Estimated by a model fitted to DFT

ML-estimated HSE gives As on Al's site next to C on N's site in wurtzite AlN (space group P63mc) (remark: shallow levels aren't counted) a transition level above valence band (+2/+1) of 0.06 eV.
ML-estimated HSE predicts that a Mg dopant on a Ga site adjacent to a Mo dopant on a Ga site in monoclinic gallium(III) oxide (remark: shallow levels aren't counted) has a transition level above valence band (0/-1) of 3.6 eV.
ML-HSE gives a substitutional O atom adjacent to a substitutional Pt atom in c-silicon (remark: shallow levels aren't counted) a transition level above valence band (0/-1) of 0.87 eV.
ML-predicted HSE predicts that an In dopant on a Hf site adjacent to a K interstitial defect in monoclinic hafnia (remark: shallow levels aren't counted) has a transition level above valence band (+1/0) of 0.36 eV.
ML-predicted HSE gives a Sr dopant on a C site adjacent to a Sr dopant on a Si site in zincblende silicon carbide a binding energy (positive if they attract) (Sr_C(+1) + Sr_Si(0) → Sr_C–Sr_Si(+1)) of 3.29 eV.
estimated r²SCAN predicts that Cu migration by the interstitial mechanism in ZrO2 (space group P42/nmc) (tetragonal, charge 0) has a migration barrier of 0.85 eV.
surrogate HSE gives diffusion of interstitial Si in θ-aluminum oxide (charge state +2) a migration barrier of 0.92 eV.
ML-HSE gives Cl on N's site next to interstitial Li in h-BN (space group P63/mmc) a binding energy (positive if they attract) (Cl_N(+2) + Li_i(+1) → Cl_N–Li_i(+3)) of -1.77 eV.
estimated HSE gives P on Ga's site next to W on Ga's site in wurtzite GaN (space group P63mc) a binding energy (positive if they attract) (Fermi level at the conduction band's bottom) of 0.82 eV.
ML-r²SCAN predicts that Te migration by the vacancy mechanism in ZnO (space group P63mc) (wurtzite, on O's site, paired with a vacancy of O, charge 0) has a migration barrier of 2.85 eV.
ML-estimated HSE predicts that the Ge–vacancy pair moving on the Zn sublattice in zincblende zinc telluride (charge state 0) has a migration barrier of 1.82 eV.
ML-r²SCAN gives the Pd–vacancy pair moving on the Si sublattice in fluorite-type cobalt disilicide a migration barrier of 1.86 eV.
ML-estimated HSE predicts that a C dopant on an O site adjacent to a Si dopant on a La site in hexagonal lanthana has a binding energy (positive if they attract) (C_O(+2) + Si_La(+1) → C_O–Si_La(+3)) of 1.89 eV.
ML-predicted HSE gives Al on Si's site next to Y on Si's site in α-quartz SiO2 (space group P3221) a binding energy (positive if they attract) (Fermi level at the valence band's top) of 1.26 eV.